ML-r2SCAN meta-GGA gives the amorphous SiO2/HfO2 interface modified by an oxide layer of 50 at.% Y and 50 at.% Nb on a cation basis (remark: a learned potential made the glass; this method failed a lab check; the HfO2 is largely crystalline) a threshold shift of -0.20 V.

ML-r2SCAN meta-GGA gives Mg3Rh on amorphous HfO2 (remark: a learned potential made the glass) a unrelaxed work of separation of 1.9 J/m².